Surrogate-model predictions for real and hypothetical materials (not calculations):

When amorphous Zn57Hf43 oxide is calculated with ML-r²SCAN+rVV10 (remark: a learned potential made the glass), the tensile modulus is 114 GPa.

We ran ML-r²SCAN+rVV10 on amorphous Ta65Nb24Al11 oxide (remark: a learned potential made the glass) and found that its tensile modulus is 84 GPa.

When amorphous Fe58Co24P18 is calculated with ML-r²SCAN (remark: a learned potential made the glass; the modulus is about 15% above a fully relaxed glass's), the tensile modulus is 152 GPa.

When a-Si0.82H0.11N0.07 (ρ = 2.240 g/cm³) is calculated with ML-r²SCAN+rVV10 (remark: a learned potential made the glass), the tensile modulus is 105 GPa.

When a-In0.59Sn0.21Ga0.2O1.605 is calculated with ML-r²SCAN+rVV10 (remark: a learned potential made the glass), the tensile modulus is 114 GPa.

When amorphous Ti56Si44 oxide is calculated with ML-r²SCAN+rVV10 (remark: a learned potential made the glass), the tensile modulus is 78 GPa.

We ran ML-r²SCAN+rVV10 on a-Si0.57La0.24Ca0.19OxNy (N/(N+O) = 0.52) (remark: a learned potential made the glass) and found that its tensile modulus is 108 GPa.

We ran ML-r²SCAN+rVV10 on amorphous N49Si42H9 at 2.984 g/cm³ (remark: a learned potential made the glass) and found that its tensile modulus is 256 GPa.

When amorphous Si92Ni8 oxide is calculated with ML-r²SCAN+rVV10 (remark: a learned potential made the glass), the tensile modulus is 68 GPa.

We ran ML-r²SCAN on Co82Ni6Ta12 metallic glass (remark: a learned potential made the glass; the modulus is about 15% above a fully relaxed glass's) and found that its tensile modulus is 165 GPa.

When a-Sr0.39Nb0.31Ti0.3O1.765 is calculated with ML-r²SCAN+rVV10 (remark: a learned potential made the glass), the tensile modulus is 71 GPa.

When amorphous B47W23Mo13Fe17 is calculated with ML-r²SCAN (remark: a learned potential made the glass; the modulus is about 15% above a fully relaxed glass's), the tensile modulus is 261 GPa.